Machine-learning estimates, not calculations

ML-estimated r²SCAN+rVV10 gives rhombohedral NaBiO$_{3}$ (0001) on top of β-K$_{2}$SO$_{4}$ (100) a work of interfacial separation of 0.57 J/m^2. ML-estimated r²SCAN+rVV10 gives monoclinic Pd$_{7}$Se$_{2}$ (10$\bar{1}$) on top of cubic LaCd (100) a work of interfacial separation of 3.88 J/m^2. ML-estimated r²SCAN+rVV10 predicts that P63/mmc Ti2GaN(0001) on F-43m BeSe(110) (remark: this method failed a lab check: work of separation) has a work of interfacial separation of 2.36 J/m^2. ML-estimated r²SCAN+rVV10 predicts that hexagonal Ti (10$\bar{1}$0) on top of cubic TmMg (100) has a work of interfacial separation of 2.85 J/m^2. ML-estimated r²SCAN+rVV10 gives tetragonal CuAl$_{2}$ (110) on top of cubic RuAl (110) a work of interfacial separation of 3.82 J/m^2. ML-estimated r²SCAN+rVV10 gives cubic Ni$_{3}$Ge (111) on top of orthorhombic Ca$_{2}$Ge (100) (remark: this method failed a lab check: work of separation) a work of interfacial separation of 1.46 J/m^2. ML-estimated r²SCAN+rVV10 gives tetragonal TaP (101) on top of monoclinic B$_{4}$C (010) (remark: this method failed a lab check: work of separation) a work of interfacial separation of 3.41 J/m^2. ML-estimated r²SCAN+rVV10 gives body-centered tetragonal In (101) on top of tetragonal PrOCl (001) (remark: this method failed a lab check: work of separation) a work of interfacial separation of 0.25 J/m^2. ML-estimated r²SCAN+rVV10 gives P213 CoSi(100) on Pm-3m ZrIr3(100) a work of interfacial separation of 4.63 J/m^2. ML-estimated r²SCAN+rVV10 gives cubic V$_{3}$Si (110) on top of L12 ScRh$_{3}$ (111) a work of interfacial separation of 4.94 J/m^2. ML-estimated r²SCAN+rVV10 gives cubic BaNbO$_{3}$ (110) on top of rhombohedral Sr$_{2}$NI (10$\bar{1}$4) (remark: this method failed a lab check: work of separation) a work of interfacial separation of 0.68 J/m^2. ML-estimated r²SCAN+rVV10 gives the interface between La (111) and PbF$_{2}$ (111) (remark: this method failed a lab check: a work of adhesion's change between two substrates) a work of separation (WoS) of 2.67 J/m^2.